NaRhSn2(111) slab [P4/mmm] by ML-r²SCAN -> surface energy σ 0.49 J m⁻²
BiInNb2O8(21-1) slab [P2/c] by ML-r²SCAN -> surface energy σ 0.74 J m⁻²
Bi3YO6 [R-3], (21-34) surface by ML-r²SCAN -> surface energy σ 0.41 J m⁻²
TaBi2Te(100) slab [P4/mmm] by ML-r2SCAN+rVV10 -> surface energy σ 0.33 J m⁻²
La2OsO6(010) slab [P2_1/c] by ML-r2SCAN+rVV10 -> surface energy σ 0.87 J m⁻²
MgScTa4Ti2Ir(120) slab [Pmm2] by ML-r²SCAN -> surface energy σ 2.05 J m⁻²
Th3GeC3(001) slab [P4/mmm] by ML-r²SCAN -> surface energy σ 1.08 J m⁻²
Li2MgSnTe4(100) slab [I-4] by ML-r²SCAN -> surface energy σ 0.39 J m⁻²
Zr2TaCu2C3 [I4/mmm], (100) surface by ML-r²SCAN -> surface energy σ 1.81 J m⁻²
HfZrInC(10-12) slab [P-6m2] by ML-r²SCAN -> surface energy σ 2.00 J m⁻²
Se4Bi3 [I-43d], (110) surface by ML-r²SCAN -> surface energy σ 0.14 J m⁻²
SbNiP2(001) slab [Pnma] by ML-r²SCAN -> surface energy σ 0.52 J m⁻²
Sb6As2Th3(0001) slab [R-3m] by ML-r2SCAN+D4 -> surface energy σ 0.45 J m⁻²
Y5Ge3 [Ibam], (010) surface by ML-GGA-PBEsol -> surface energy σ 1.16 J m⁻²
Sc3Pd4Ag(10-14) slab [R-3m] by ML-r²SCAN -> surface energy σ 1.38 J m⁻²
La2Mg3Al3N7 [P2/m], (20-1) surface by ML-r²SCAN -> surface energy σ 1.22 J m⁻²